Machine-learning estimates, not calculations

- 3C-SiC, vacancy-assisted La on C sites (with V_C) in the -1 charge state: ML-r2SCAN migration barrier 5.61 eV
- polar orthorhombic HfO2, nearest-neighbour configuration of Y at a site normally held by Hf and Ag occupying one Hf site: ML-estimated HSE06 fixed-charge binding energy (q = -2) 0.15 eV